- Sm2ScMgO (P4/mmm): ML-r2SCAN shear modulus 46 GPa
- GaIrV2O8 (#58): ML-r2SCAN+U shear modulus 55 GPa
- GdICl (#147): ML-r2SCAN+rVV10 shear modulus 12 GPa
- MoGe2C2 (#194): ML-r2SCAN shear modulus 99 GPa
- LiGa2AlTe3 (#13): ML-r2SCAN+rVV10 shear modulus 17 GPa
- Pt6Cu2Al (#136): ML-r2SCAN shear modulus 74 GPa
- Sc2MoC2 (#15): ML-r2SCAN shear modulus 103 GPa
- MgZr4FeCoSn (#166): ML-r2SCAN shear modulus 46 GPa
- Nb5CdB3N2 (#63): ML-PBEsol shear modulus 139 GPa
- Mg3FeAl9Si5 (#189): ML-r2SCAN shear modulus 48 GPa
- ScTeI (#109): ML-r2SCAN+rVV10 shear modulus 16 GPa
- InSm3S4 (Cmmm): ML-r2SCAN+rVV10 shear modulus 37 GPa
- Tl4MoSeO12 (#150): ML-r2SCAN+rVV10 shear modulus 35 GPa
- La38SbTe2As7Se28 (#119): ML-r2SCAN+rVV10 shear modulus 37 GPa
- La12Ni6Tb (#204): ML-r2SCAN+rVV10 shear modulus 12 GPa
- PtPS4 (#2): ML-r2SCAN shear modulus 6 GPa